At the ML-HSE06 + SOC level, Al0.75Ga0.25As0.9375P0.0625/GaAs on GaAs0.625P0.375(110) (remark: this method failed a lab check) shows a conduction band discontinuity ΔE_c (positive if higher in GaAs) of 0.07 eV.
At the ML-r2SCAN+rVV10 level, glassy boron lanthanum lead oxide (B₀.₄₇La₀.₄₅Pb₀.₀₈O₁.₄₆) (remark: a learned potential made the glass) shows a modulus of elasticity of 62 GPa.
According to ML-r2SCAN with HSE06 band edges, the oxygen self-interstitial in AlO₃Sc (R3̄c) (in the growth limit that most favours this defect) (remark: further charges may be stable) has a defect formation enthalpy with the Fermi energy at midgap of 3.48 eV.
At the ML-r2SCAN meta-GGA level, In₃Pt₁₂Ti (P4/mmm) shows a heat of formation of -0.58 eV/atom.
At the ML-r2SCAN meta-GGA level, GaRh₃Ru₄ (P4/mmm) shows a plasma energy of 5.39 eV.
At the ML-r2SCAN+rVV10 level, AgGaI4 (I-4) (remark: without LO-TO splitting) shows a top zone-centre optical mode of 206 cm^-1.
At the ML-r2SCAN meta-GGA level, a neutral Ni vacancy in Ni2P (Pnma) (Ni-rich) shows an E_f of 0.43 eV.
According to ML-r2SCANh, AsBa₆O₁₈SbXe₂ (Cc) has an ε_s of 13.4.